This document contains no calculations or measurements, only machine-learned estimates of what each named method would give. Some random noise has been added.

For the Nb interstitial at the interface between PdCoO2 and Si(111) (remark: an idealized interface), the ML-estimated r2SCAN segregation energy per dopant atom is about -1.0 eV.
ML-estimated r2SCAN predicts the relaxed work of separation (cost per unit area of detaching the film, with the impurity on the more favourable face) for the Ir(001)/Al2O3(100) (β-gallia structure) stack with 1.4e15 atoms/cm² of B between the layers (remark: not checked against measurements) to be 0.3 J/m².
ML-estimated HSE06 | the 1NN complex of a single Co interstitial with a single Ag interstitial in AlN | neutral binding energy (referenced to the two isolated neutral defects, positive if pairing is favoured) | 1.04 eV
Property: segregation energy (dopant energy at the best interface site minus that inside the semiconductor); system: Sn at a site normally held by Si at the interface of TiB2 (AlB2 type) on Si(111) (remark: an idealized interface); ML-estimated r2SCAN value: about -0.7 eV.
We report the ML-estimated HSE06 neutral-pair binding energy (positive when the pair is more stable than its separate neutral parts) for P substituting for Ge paired with Cu substituting for Ge at nearest-neighbour distance in germanium as 1.4 eV.
Applied to one Mn atom in an interstitial position and a single Ni atom replacing Zr side by side in ZrSiO4 (remark: all defects neutral), ML-estimated HSE06 gives the pairwise binding energy as 6.5 eV.
Q: What is the ML-estimated HSE06 interstitial trapping energy for a single PV defect in germanium after capturing an extra Pd atom between lattice sites (remark: all defects neutral)? A: about 3.41 eV.
Modelling HfSiO4 (I41/amd) containing Cl at a site normally held by O and a single Na atom replacing Si as nearest neighbours with ML-estimated HSE06, one finds that the pair binding energy (neutral charge states, negative if unbound) is about 7.02 eV.
Here the pair stabilization energy (energy saved by combining two neutral defects into a neutral complex) for W at an interstitial site with C at a site normally held by Sb as its nearest neighbour in GaSb (F-43m) is given by ML-estimated HSE06 as about 1.05 eV.
Density functional theory with ML-estimated r2SCAN puts the segregation energy (minimum dopant energy over interface sites minus its energy within the semiconductor) for a substitutional As atom where PdGa5 (relaxed from COD 1522867) meets Si(110) (remark: an idealized interface) at -1.1 eV.
Our ML-estimated r2SCAN estimate of the best-site segregation energy for a single Mn interstitial at the boundary between Ge(111) and a film of Ir2Si (remark: an idealized interface) is -2.65 eV.
Estimated segregation energy per atom (most stable interface position minus a position inside the semiconductor) for the C_i defect at the boundary between SiGe3(001) and a film of amorphous SiO2 (remark: an idealized interface; a learned potential made the glass) (ML-estimated r2SCAN): -0.6 eV.
System: Zr at an interstitial site at the interface of IrSi (MnP type) on SiGe(110) (remark: an idealized interface); functional: ML-estimated r2SCAN; segregation energy (dopant energy at the best interface site minus that inside the semiconductor): -3.0 eV.
